Estimated by a model fitted to DFT

Within estimated r2SCAN+rVV10, Pm-3m LuMg(100) on Cmc21 BaZnF4(110) (remark: this method failed a lab check: work of separation) is found to have a work per unit area to separate the interface into two free surfaces of 2.7 J/m².

Within estimated r2SCAN+rVV10, a film of Hf5Ge3(10-10) (P6_3/mcm) on TiSi2(010) (Cmcm) is found to have a work per unit area to separate the interface into two free surfaces of 4.18 J/m².

Within estimated r2SCAN+rVV10, a film of ScNbO4(010) (P2/c) on BeSiN2(010) (Pna2_1) is found to have a work per unit area to separate the interface into two free surfaces of 2.66 J/m².

a film of HfO2(100) (P4_2/nmc) on ZnTe(110) (F-43m) was studied in estimated r2SCAN+rVV10, where its work per unit area to separate the interface into two free surfaces equals 0.75 J/m².

F-43m CdTe(110) on Cmcm BaZnOS(110) was studied in estimated r2SCAN+rVV10, where its work per unit area to separate the interface into two free surfaces equals 0.8 J/m².

a film of SrSn(001) (Cmcm) on Y2Ge2O7(001) (P4_32_12) was studied in estimated r2SCAN+rVV10 (remark: this method failed a lab check: work of separation), where its work per unit area to separate the interface into two free surfaces equals 0.76 J/m².

a film of GaAs(110) (F-43m) on Cu3VSe4(110) (P-43m) was studied in estimated r2SCAN+rVV10, where its work per unit area to separate the interface into two free surfaces equals 0.81 J/m².

P-31m Ta2N(0001) on P6322 BaAl2O4(10-10) was studied in estimated r2SCAN+rVV10 (remark: this method failed a lab check: work of separation), where its work per unit area to separate the interface into two free surfaces equals 2.54 J/m².

a film of In(110) (I4/mmm) on Hf2S(10-12) (P6_3/mmc) was studied in estimated r2SCAN+rVV10, where its work per unit area to separate the interface into two free surfaces equals 2.65 J/m².

P63/mmc Os(0001) on P2/c InTaO4(010) was studied in estimated r2SCAN+rVV10 (remark: this method failed a lab check: work of separation), where its work per unit area to separate the interface into two free surfaces equals 1.8 J/m².

a film of InF3(0001) (R-3c) on Sr3V2O8(0001) (R-3m) was studied in estimated r2SCAN+rVV10, where its work per unit area to separate the interface into two free surfaces equals 0.63 J/m².

Within estimated r2SCAN+rVV10, a film of NdPt2(111) (Fd-3m) on BaSiO3(001) (P2_12_12_1) (remark: this method failed a lab check: work of separation) is found to have a work per unit area to separate the interface into two free surfaces of 1.31 J/m².

Within estimated r2SCAN+rVV10, a film of MgAu(111) (Pm-3m) on TaBO4(110) (I4_1/amd) (remark: this method failed a lab check: work of separation) is found to have a work per unit area to separate the interface into two free surfaces of 1.26 J/m².

a film of YbHg(111) (Pm-3m) on RuB2(100) (Pmmn) was studied in estimated r2SCAN+rVV10, where its work per unit area to separate the interface into two free surfaces equals 2.44 J/m².

Within estimated r2SCAN+rVV10, Fm-3m Au(100) on Fm-3m AgBr(100) (remark: this method failed a lab check: work of separation) is found to have a work per unit area to separate the interface into two free surfaces of 1.18 J/m².

Within estimated r2SCAN+rVV10, P63/mmc Ti3SiC2(0001) on Cmcm SrSn(010) is found to have a work per unit area to separate the interface into two free surfaces of 1.73 J/m².

Within estimated r2SCAN+rVV10, a film of TaSi2(10-11) (P6_422) on VNi3(001) (I4/mmm) is found to have a work per unit area to separate the interface into two free surfaces of 4.79 J/m².

P63/mmc Er(10-10) on I4/mmm Ba2PbO4(001) was studied in estimated r2SCAN+rVV10 (remark: this method failed a lab check: work of separation), where its work per unit area to separate the interface into two free surfaces equals 3.29 J/m².

P63/mmc Hf(10-10) on R-3m KErS2(0001) was studied in estimated r2SCAN+rVV10 (remark: this method failed a lab check: work of separation), where its work per unit area to separate the interface into two free surfaces equals 0.34 J/m².

a film of TiAl(001) (P4/mmm) on CdF2(111) (Fm-3m) was studied in estimated r2SCAN+rVV10 (remark: this method failed a lab check: work of separation), where its work per unit area to separate the interface into two free surfaces equals 2.3 J/m².

Within estimated r2SCAN+rVV10, a film of LaSn3(100) (Pm-3m) on TmN(100) (Fm-3m) (remark: this method failed a lab check: work of separation) is found to have a work per unit area to separate the interface into two free surfaces of 1.56 J/m².

a film of LaZn(100) (Pm-3m) on W(100) (Pm-3n) was studied in estimated r2SCAN+rVV10, where its work per unit area to separate the interface into two free surfaces equals 4.07 J/m².

Within estimated r2SCAN+rVV10, a film of NbB2(10-11) (P6/mmm) on Sc2O2S(0001) (P6_3/mmc) (remark: this method failed a lab check: work of separation) is found to have a work per unit area to separate the interface into two free surfaces of 0.86 J/m².

Within estimated r2SCAN+rVV10, a film of Al(111) (Fm-3m) on Ni3Sn4(001) (C2/m) is found to have a work per unit area to separate the interface into two free surfaces of 1.87 J/m².